Machine-learning estimates, not calculations

ML-estimated r²SCAN+rVV10 gives WSi2(110)/SiO2(100) [P4_32_12] (remark: this method failed a lab check: work of separation) a work of separation (WoS) of 2.76 J/m^2. ML-estimated r²SCAN+rVV10 predicts that TbTe(100)/Cu2CdSiTe4(001) (remark: this method failed a lab check: work of separation) has a work of separation (WoS) of 0.87 J/m^2. ML-estimated r²SCAN+rVV10 predicts that P63/mmc Cd(0001) on Fd-3m HfW2(111) has a work of separation (WoS) of 3.25 J/m^2. ML-estimated r²SCAN+rVV10 predicts that La4Ti3O12(01-12)/BaSb2O6(11-20) has a work of separation (WoS) of 1.33 J/m^2. ML-estimated r²SCAN+rVV10 gives PrN(100)/TiO2(112) [I4_1/amd] a work of separation (WoS) of 1.27 J/m^2. ML-estimated r²SCAN+rVV10 gives P4/mbm Mo3B2(201) on Fm-3m LiI(100) (remark: this method failed a lab check: work of separation) a work of separation (WoS) of 0.71 J/m^2. ML-estimated r²SCAN+rVV10 gives Ti(10-11)/PtTe(0001) a work of separation (WoS) of 2.48 J/m^2. ML-estimated r²SCAN+rVV10 predicts that CuInSe2(110)/AlGaAs2(112) [zincblende (110)] has a work of separation (WoS) of 1.44 J/m^2. ML-estimated r²SCAN+rVV10 gives Ag(100)/CoGe(001) a work of separation (WoS) of 2.31 J/m^2. ML-estimated r²SCAN+rVV10 gives As(0001)/Rb2CaH4(001) (remark: this method failed a lab check: work of separation) a work of separation (WoS) of 0.25 J/m^2. ML-estimated r²SCAN+rVV10 predicts that the Si-ended Ti3SiC2(0001)–Hf(0001) interface (remark: this method has passed no lab check, and failed one on pairs that react) has an interfacial cleavage energy of 4.42 J/m^2. ML-estimated r²SCAN+rVV10 gives PtCoO2(0001)/Rb2S(111) (remark: this method failed a lab check: work of separation) a work of separation (WoS) of 1.18 J/m^2. ML-estimated r²SCAN+rVV10 predicts that Pm-3m CoGa(111) on Fm-3m PtSn2(111) has a work of separation (WoS) of 2.22 J/m^2. ML-estimated r²SCAN+rVV10 gives NiTe2(0001)/Cr3C2(001) a work of separation (WoS) of 2.25 J/m^2. ML-estimated r²SCAN+rVV10 gives Fm-3m Au(111) on F-43m NbFeSb(100) (remark: this method failed a lab check: work of separation) a work of separation (WoS) of 2.36 J/m^2. ML-estimated r²SCAN+rVV10 gives Cu3Au(100)/SrTiO3(110) (remark: this method failed a lab check: work of separation) a work of separation (WoS) of 1.15 J/m^2. ML-estimated r²SCAN+rVV10 gives Ag(111)/CaAg(001) a work of separation (WoS) of 1.86 J/m^2. ML-estimated r²SCAN+rVV10 gives Fm-3m TaN(100) on Fm-3m ScSe(100) a work of separation (WoS) of 1.19 J/m^2. ML-estimated r²SCAN+rVV10 predicts that P63/mmc Mg(0001) on P-4m2 Si3Ge(112) [diamond structure (110)] (remark: this method failed a lab check: work of separation) has a work of separation (WoS) of 1.85 J/m^2. ML-estimated r²SCAN+rVV10 predicts that CaAg(001)/KH(110) (remark: this method failed a lab check: work of separation) has a work of separation (WoS) of 0.84 J/m^2. ML-estimated r²SCAN+rVV10 predicts that Pm-3m CsPbF3(100) on Cmce Ta3I7(001) has a work of separation (WoS) of 0.23 J/m^2. ML-estimated r²SCAN+rVV10 gives P63/mmc Ta2AlC(0001) on Pm-3m MgPd(111) a work of separation (WoS) of 3.83 J/m^2. ML-estimated r²SCAN+rVV10 predicts that LaMg2(111)/PrAlO3(0001) (remark: this method failed a lab check: work of separation) has a work of separation (WoS) of 1.41 J/m^2. ML-estimated r²SCAN+rVV10 gives the TaN-ended ε-TaN-type TaN(11−21)–Ta(110) interface (remark: this method has passed no lab check, and failed one on pairs that react) an interfacial cleavage energy of 4.29 J/m^2. ML-estimated r²SCAN+rVV10 gives SrCaGe(001)/Tm2O2S(0001) a work of separation (WoS) of 1.08 J/m^2. ML-estimated r²SCAN+rVV10 predicts that FePd(001)/LiPd(10-10) has a work of separation (WoS) of 3.52 J/m^2. ML-estimated r²SCAN+rVV10 gives LaBi(100)/Mo5Si3(110) a work of separation (WoS) of 1.84 J/m^2. ML-estimated r²SCAN+rVV10 gives YGe(010)/VB(111) a work of separation (WoS) of 3.01 J/m^2. ML-estimated r²SCAN+rVV10 predicts that P4/nmm BiOF(001) on Pnnm FeAs2(101) has a work of separation (WoS) of 0.51 J/m^2. ML-estimated r²SCAN+rVV10 gives Fm-3m Ir(111) on Pm-3m PdCu3(100) a work of separation (WoS) of 4.13 J/m^2. ML-estimated r²SCAN+rVV10 gives K2PtS2(011)/AlInN2(010) [wurtzite (10-10)] a work of separation (WoS) of 0.73 J/m^2. ML-estimated r²SCAN+rVV10 predicts that R32 Ni3Se2(01-12) on P6/mmm TiB2(10-11) has a work of separation (WoS) of 2.01 J/m^2.